Formula & Symmetry & Functional & Energy of formation [eV/atom] \\
\hline
Al4 Ge3 O12 & P2/m, #10 & ML-r²SCAN & -2.58 \\